Estimates for ideal, clean interfaces

ML-estimated r²SCAN+rVV10 predicts that monoclinic Ga2O3(100) deposited on TiCoSb(110) has a separation work of 1.19 J m-2.
ML-estimated r²SCAN+rVV10 predicts that HfMo2(110) deposited on BaSb2O6(10-11) (remark: this method failed a lab check: work of separation) has a separation work of 3.78 J m-2.